1. W3Ir3Ga3Zn4 [F-43m]: ML-r2SCAN meta-GGA rigidity modulus 65 GPa
2. Co4AlMn5Ba7O22 [P1]: ML-HSE06 hybrid DFT estimated energy band gap 2.8 eV
3. Ag3AuSr4 [P4/mmm]: ML-r2SCAN meta-GGA rigidity modulus 16 GPa
4. Zr7Ge7Te28Pb8S11 [P63/mmc]: ML-r2SCAN+rVV10 r2SCAN-BTE orientationally averaged lattice thermal conductivity at 300 K in the isotopically pure limit 0.8 W/mK
5. ordered Sr0.5Ca1.5Sn5Au [F-43m]: ML-r2SCAN meta-GGA plasma energy ħω_p 2.9 eV
6. Mg2GeTeP4 [I-4]: ML-r2SCAN, quasi-harmonic to first order mean linear thermal expansion coefficient at 300 K from r2SCAN 5 10⁻⁶/K
7. Hf3Cd2As6O17 [Pm-3m]: ML-r2SCAN+U m_e* 1.0 m_e
8. LaMg3P3 [P213], at a temperature of 300 K: ML-r2SCAN meta-GGA lattice thermal conductivity κ_l in the absence of isotopic disorder 2.1 W/mK
9. MgWO4 [P2/c], Mn on Mg's site: ML-HSE06 hybrid DFT (remark: further charges may be stable) ε(0/-) − E_v 4.8 eV
10. V3Ga5SiRh [Fmmm]: ML-r2SCAN meta-GGA plasma energy ħω_p 2.6 eV
11. amorphous SiO2/HfO2 with an oxide layer of Te, at 10.9×10¹⁴ cations/cm²: ML-r2SCAN meta-GGA (remark: a learned potential made the glass; this method failed a lab check; the HfO2 is largely crystalline) ΔV_th -0.91 V
12. amorphous titanium tantalum oxide (Ta/(Ti+Ta) = 0.38): ML-r2SCAN meta-GGA (remark: a learned potential made the glass) static dielectric constant ε_0 25